Estimated by a model fitted to DFT

Compound; Space group; System; Method; Result
diamond cubic Si; -; Sr atom occupying a Si site paired with an extra, interstitial C atom; ML-HSE06; complex binding energy with E_F at the valence band's top 1.25 eV
sphalerite (ZnS); -; nearest-neighbor pair of a vacant S site and Si substituting for Zn; surrogate HSE06; energy gain upon Si_Zn(+2) + v_S(0) → Si_Zn–v_S(+2) 0.28 eV
β-Ga2O3; -; C occupying one O site paired with the V_Ga defect at nearest-neighbour distance; ML-predicted HSE06; binding energy (positive if they attract) (C_O(+4) + v_Ga(+1) → C_O–v_Ga(+5)) 6.91 eV
wurtzite ZnO; -; one Al atom in place of a host Zn atom adjacent to the S-on-O substitution; estimated HSE06; pair binding energy (Al_Zn(+1) + S_O(0) → Al_Zn–S_O(+1)) -0.33 eV
bixbyite In2O3; -; complex of potassium substituting for indium and a nitrogen atom occupying an oxygen site; estimated HSE06; Fermi-level-dependent binding energy at the host's own trapped hole's level 2.34 eV
wurtzite GaN; P63mc; Cr_i defect and La substituting for Ga on neighbouring sites; ML-estimated HSE06; binding energy of the neutral pair 0.35 eV
bulk 2H-MoS2; -; Fe on the Mo site next to Ta replacing a Mo atom; surrogate HSE06; binding energy (positive if they attract) (Fe_Mo(0) + Ta_Mo(-1) → Fe_Mo–Ta_Mo(-1)) -0.11 eV
rutile SnO2; -; B at a site normally held by Sn immediately neighbouring the Ge-on-Sn substitution; ML-HSE06; binding energy with pair and constituents neutral 0.31 eV